Surrogate-model predictions for materials that may not exist (not calculations).

Crystal  Space group  System  Functional  Remark  Result
AlTcTi2  No. 123  (101) face  ML-r2SCAN meta-GGA  -  E_ads(H) from r2SCAN -1.1 eV
junction between Al0.6875Ga0.3125P and GaAs0.375P0.625, coherently strained to (110)-oriented In0.49Ga0.51As  -  -  ML-HSE06 + spin-orbit coupling  this method failed a lab check  conduction-band edge of GaAs0.375P0.625 above that of Al0.6875Ga0.3125P -0.1 eV
junction between Ge and Si0.125Ge0.875, coherently strained to (001)-oriented Si  -  -  ML-HSE06 + spin-orbit coupling  this method failed a lab check  conduction-band edge of Si0.125Ge0.875 above that of Ge -0.1 eV
LiZnCa2F8  No. 12  -  ML-HSE06 hybrid DFT  -  estimated VBM–CBM gap 0.8 eV
Li2Zn3O4  P-3m1  -  ML-r2SCAN meta-GGA  -  formation energy -1.7 eV per atom
Sc0.7Si0.3O1.65/monolayer WS2 interface  -  -  ML-r2SCAN with hybrid band edges  a learned potential made the glass; this method failed a lab check  conduction band offset (CBO, Sc0.7Si0.3O1.65 relative to WS2) 2.3 eV
ULiI6  No. 12  -  ML-HSE06 hybrid DFT  -  estimated VBM–CBM gap 1.7 eV
junction between AlAs0.1875Sb0.8125 and Al0.5625In0.4375As0.0625Sb0.9375, coherently strained to (001)-oriented In0.75Al0.25As  -  -  ML-HSE06 + spin-orbit coupling  this method failed a lab check  conduction-band edge of Al0.5625In0.4375As0.0625Sb0.9375 above that of AlAs0.1875Sb0.8125 0.0 eV
monolayer PtSe2 on Ru(0001)  -  -  ML-r2SCAN+rVV10  -  unrelaxed W_sep 1.9 J/m^2
Mo2N  No. 59  -  ML-r2SCAN meta-GGA  -  bulk modulus B 319 GPa
orthorhombic Pd2B(101)/monoclinic ZrS3(001) junction  -  -  ML-r2SCAN+rVV10  this method failed a lab check  work per unit area to separate the interface into two free surfaces 0.9 J/m^2
junction between SrSnO3 and La0.5Bi0.5In0.5Lu0.5O3, coherently strained to (001)-oriented AgTaO3  -  -  an ML model of a dielectric-dependent hybrid + spin-orbit coupling  this method failed a lab check  conduction-band edge of La0.5Bi0.5In0.5Lu0.5O3 above that of SrSnO3 1.2 eV
TiTaAgIr  P2/c  -  ML-r2SCAN meta-GGA  -  rigidity modulus 65 GPa
SrGeTeO6  No. 149  Te self-interstitial (Te_{i})  ML-r2SCAN with HSE06 band edges  further charges may be stable  transition level ε(+/0) measured from the VBM 3.4 eV
amorphous Si46N54 at 2.558 g/cm³  -  -  ML-r2SCAN+rVV10  a learned potential made the glass  Young's modulus E 215 GPa
Zn5YLaSe6F4  No. 2  -  ML-r2SCAN and r2SCAN+rVV10  -  optical permittivity ε_opt 5.2